Estimates, from a fitted model

Columns: ML-estimated forbidden gap [eV]; ML-estimated nanoindentation hardness [HV]
InP<sub>0.91</sub>Sb<sub>0.09</sub> [No. 216] = 1.1 470
columbite cadmium metaniobate = 3.8 654
Pr<sub>2</sub>Mg<sub>2</sub>Se<sub>2</sub>O<sub>3</sub> = 3.2 530
ZnSe<sub>0.3</sub>S<sub>0.7</sub> = 3.2 190
Ag<sub>3</sub>SH = 1.4 77
Tl<sub>2</sub>Cd<sub>0.15</sub>Hg<sub>2.85</sub>S<sub>4</sub> [No. 15] = 2.0 69
K<sub>0.85</sub>Tl<sub>0.15</sub>Cl = 5.7 22
Zn<sub>0.88</sub>Mn<sub>0.12</sub>Se = 2.8 170
In<sub>2</sub>Cu<sub>2</sub>AgSbO<sub>7</sub> = 2.1 566
BaCaSO = 3.9 350
RbSr<sub>2</sub>(VO<sub>3</sub>)<sub>5</sub> = 2.7 460
CsSm<sub>2</sub>Ag<sub>3</sub>Se<sub>5</sub> = 1.7 150
Mg2Ge0.3Si0.7 = 0.75 546
CsLuTe<sub>2</sub> = 2.5 130
Li<sub>3</sub>La<sub>4</sub>Ga<sub>3</sub>Te<sub>6</sub>S<sub>6</sub> = 1.7 260
Tb<sub>4</sub>GaBiO<sub>9</sub> = 3.5 797
In1.83Cu0.17S2.6 = 1.8 260
Cd<sub>0.245</sub>Zn<sub>0.735</sub>Cu<sub>1.93</sub>Si<sub>1.03</sub>Se<sub>4</sub> = 2.1 300
RbMgCoO3 = 1.7 634
Ga<sub>1.97</sub>O<sub>3</sub>Zr<sub>0.03</sub> [No. 12] = 4.9 1200
Hg0.7Cd0.3Cl2 = 4.3 46
Ge0.2Sn0.8O2 = 3.8 1300
AgMnAsO<sub>3</sub> = 2.6 280
Sn<sub>2.7</sub>Ge<sub>0.3</sub>N<sub>4</sub> = 1.8 1500
ZnBi<sub>2</sub>MoO<sub>7</sub> = 2.9 410
K<sub>6</sub>PdS<sub>4</sub> = 1.6 120
Ce<sub>4</sub>Si<sub>4</sub>O<sub>3.14</sub>Se<sub>0.1</sub>N<sub>6.88</sub>Cl<sub>0.88</sub> = 2.9 1200
K<sub>4</sub>Ga<sub>2</sub>TeS<sub>4</sub> = 3.0 130
CsSn<sub>2</sub>BiO<sub>6</sub> = 2.9 737
In<sub>0.99</sub>Cs<sub>0.01</sub>Sb<sub>2</sub>Se<sub>4</sub>Br = 1.4 90
Fe<sub>4</sub>Rb<sub>0.15</sub>Tl<sub>0.85</sub>N<sub>3</sub>O = 0.9 523
MgTm<sub>2</sub>Te<sub>4</sub> = 1.6 210